Machine-learning estimates, not calculations

Formula & Theory & W_sep [J m-2] \\
\hline
NiTiO3(10-11) [R-3]/ZnO(10-10) [P6_3mc] interface & surrogate r2SCAN+rVV10 & 1.53 \\